Machine-learning estimates, not calculations

Within surrogate r2SCAN+rVV10, LiPb(10-11) [R-3m] with an Ir3Si4(100) [Pnma] overlayer is found to have an ideal work of separation (W_sep) of 2 J m⁻².

Within surrogate r2SCAN+rVV10, Mg2Si(110) [Fm-3m] with an YPt2(110) [Fd-3m] overlayer (remark: this method failed a lab check: work of separation) is found to have an ideal work of separation (W_sep) of 2.7 J m⁻².